# Surrogate-model predictions for known or invented materials (not simulated directly)

When interstitial F in SnBaF6 (space group R-3m, rhombohedral) is calculated with ML-r2SCAN with HSE06 band edges (remark: further charges may be stable), the charge-state transition level (0/-) referenced to the VBM is 2.8 eV.